Rough figures, taken from calculations and perturbed at random.

When S<sub>i</sub> migration in rutile GeO<sub>2</sub> (+2 charge state) is treated with approximate hybrid DFT (HSE06), the migration barrier (along [1 1 0]) is about 2.11 eV.
Next is a N–Al defect pair (N<sub>O</sub>–Al<sub>Ge</sub>) in quartz-type GeO<sub>2</sub>, where approximate hybrid DFT (HSE06) puts the binding energy (positive if they attract) (between neutral defects) at about 1.3 eV.
In the case of S_i in the a-Ti<sub>0.50</sub>(Si,Ge)0.50 layer of a contact to Si<sub>0.5</sub>Ge<sub>0.5</sub> (site 1, coordination 1 Ti + 3 Ge + 2 Si, sample 3), the shift of the electron barrier from approximate r2SCAN (Ansatz, on VASP's structure, k points: 4) is 0.16 eV.
Entry for LaOCl on arsenene (remark: this method failed a lab check: barrier for holes): approximate r2SCAN+rVV10 with HSE06 band edges hole barrier from the lower sheet into the upper = 2.39 eV.
In the approximate hybrid DFT (HSE06) description of GaP on Si(001) with N incorporated on Si sites at the interface (1.69 × 10¹⁴ atoms per square centimeter) (remark: another sort of site lies lower), the segregation energy (from the interior of Si) is about -0.5 eV.
Approximate DFT (r2SCAN) | Ru<sub>i</sub> migration in monoclinic ZrO<sub>2</sub> (+4 charge state, unpaired electrons: 2) | upper bound on the migration barrier (in all three dimensions) | 3.45 eV
The approximate DFT (r2SCAN) functional places the segregation energy (from the interior of Al0.25Ga0.75As) for the Al<sub>0.25</sub>Ga<sub>0.75</sub>As/GaAs(001) heterojunction with an interfacial N_As defect (0.78 × 10¹⁴ atoms per square centimeter) at -0.03 eV.
The approximate DFT (r2SCAN) value of the binding energy (positive if they attract) (Hf_Al(0) + Sc_Al(0) → Hf_Al–Sc_Al(0)) for Hf on Al's site next to Sc on Al's site in wurtzite AlN (P63mc) is about 0.39 eV.
Turning to a Ge–C defect pair (Ge<sub>Zr</sub>–C<sub>O</sub>) in monoclinic ZrO<sub>2</sub> (P2<sub>1</sub>/c, monoclinic), the approximate DFT (r2SCAN) lowest energy found relative to the nearest pair (charge -2, 4.63 Å apart) amounts to about 0.88 eV.
Here the upper bound on the migration barrier (in all three dimensions) for Na<sub>i</sub> migration in rhombohedral YOF (+1 charge state) is given by approximate DFT (r2SCAN) as about 3.3 eV.
Applied to the Zr vacancy in tetragonal ZrSiO<sub>4</sub> (I4<sub>1</sub>/amd, tetragonal) (remark: the host may rearrange around v_Zr(0)), approximate hybrid DFT (HSE06) gives the metastable transition level below conduction band (0/-1) as about 4.40 eV.
As for the Al<sub>2</sub>O<sub>3</sub>–crystalline PdV interface, with 4.5 O/nm² at the interface (remark: a learned potential made the glass), the unrelaxed work of separation with approximate DFT (r2SCAN) comes out at about 2.3 J/m².
For the segregation energy (from the interior of Ge) for Cu_i at the Si<sub>0.5</sub>Ge<sub>0.5</sub>/Ge(001) heterointerface (1.55 × 10¹⁴ atoms per square centimeter) (remark: another sort of site lies lower; the alloy is an ordered stand-in), the approximate hybrid DFT (HSE06) value is -0.28 eV.
In the case of monolayer ZrSSe stacked on monolayer In2Se3-up (remark: this method failed a lab check: barrier for holes), the hole barrier from the lower sheet into the upper from approximate r2SCAN+rVV10 with HSE06 band edges is about -0.02 eV.
